# Learned estimates of DFT results for materials that may not exist (not calculations)

Formula	Space group	Case	Functional	Result
MoO2F	P4/mbm	-	ML-r2SCAN+rVV10	predicted bandgap 0.00 eV
amorphous Y55Si37Al8 oxynitride with 30% N	-	-	an ML model of a learned potential	ρ 4.28 g/cm^3
Pd₃Sn₂S₈	No. 164	Sn–S antisite pair, charge: 0	ML-r2SCAN+rVV10	site-exchange energy for two neighboring atoms 2.37 eV
Sn	No. 141	single sulfur impurity atom	ML-r²SCAN	solution energy relative to the elemental solute 0.02 eV
Bi₃CuO₆	No. 2	-	ML-r²SCAN	static relative permittivity 31.8
LiCoPaO₄	No. 74	-	ML-r2SCAN+U	conduction-band effective mass 12.3 m₀
CaMgCu₂P₇	No. 12	-	ML-r²SCAN	conduction-band effective mass 0.45 m₀
BaZnP4O12	Cmmm	(151) surface	ML-r²SCAN	surface formation energy 0.54 J m-2
SrMn2O3	Immm	-	ML-HSE06, on the structure from r2SCAN+U	ε_inf 4.11
AuScS₂	No. 82	(110)-oriented surface, from the bulk band edges	ML-HSE06	IP 6.56 eV
Zr6Cu5SiBSb3	Cmmm	Sb migration by the vacancy mechanism, path: the easiest	ML-r2SCAN on a learned potential's paths	barrier height for migration 1.91 eV
FeB₄ contact to AlSb (110)	-	-	ML-r²SCAN	specific interfacial energy 1.41 J m-2